Surrogate-model predictions

surrogate r²SCAN+rVV10 run on F-43m cadmium sulfide (100) on top of P4/nmm SrTiN2(001) finished: ideal work of separation (W_sep) = 0.91 J/m²